Machine-learning estimates, not calculations

| Crystal | Functional | Remark | W_sep [J m-2] |
|---|---|---|---|
| orthorhombic W2C(101)/cubic InTe(110) stack | estimated r2SCAN+rVV10 | - | 2.25 |
| tetragonal CaCrO4(101)/orthorhombic Rb2ZnCl4(011) stack | estimated r2SCAN+rVV10 | - | 0.48 |
| TiSi-terminated Ti5Si3(0001)/Pb(111) interface | estimated r2SCAN+rVV10 | this method has passed no lab check, and failed one on pairs that react | 1.43 |
| K(110) on MoSi-ended Mo3Si(001) (A15 structure) | estimated r2SCAN+rVV10 | this method has passed no lab check, and failed one on pairs that react | 1.07 |
| rhombohedral Cr2O3(01-12)/HfO2(010) [Pbca] stack | estimated r2SCAN+rVV10 | - | 3.02 |
| tetragonal TiSb2(101)/rhombohedral KNdTe2(10-11) stack | estimated r2SCAN+rVV10 | this method failed a lab check: work of separation | 0.54 |
| cubic NdZn(100)/cubic Au(100) stack | estimated r2SCAN+rVV10 | - | 3.21 |
| Cmcm ScGe2(021) on P-6m2 NbN(10-10) | estimated r2SCAN+rVV10 | - | 1.64 |
| orthorhombic OsSb2(010)/hexagonal AlN(10-10) stack | estimated r2SCAN+rVV10 | - | 1.27 |
| cubic Fe(100)/trigonal SrZn2P2(10-11) stack | estimated r2SCAN+rVV10 | this method failed a lab check: work of separation | 2.44 |
| cubic Al(100)/orthorhombic SiSe2(110) stack | estimated r2SCAN+rVV10 | this method failed a lab check: work of separation | 0.26 |
| orthorhombic RuB2(001)/tetragonal HfH2(112) stack | estimated r2SCAN+rVV10 | - | 3.26 |
| I4/mmm Pt2Si(112) on C2/c BiVO4(110) | estimated r2SCAN+rVV10 | this method failed a lab check: work of separation | 0.9 |
| monoclinic Ni3Sn4(001)/cubic BeS(110) stack | estimated r2SCAN+rVV10 | this method failed a lab check: work of separation | 0.52 |
| TiSi2(010) [Cmcm]/cubic MgAl2O4(100) stack | estimated r2SCAN+rVV10 | this method failed a lab check: work of separation | 2.17 |
| cubic NbN(100)/trigonal Sc2C(10-10) stack | estimated r2SCAN+rVV10 | - | 2.8 |